compound & space group & functional & net magnetic moment [μB/atom] \\
\hline
monoclinic VGa₃O₇ & No. 5 & ML-r²SCAN & 0.000 \\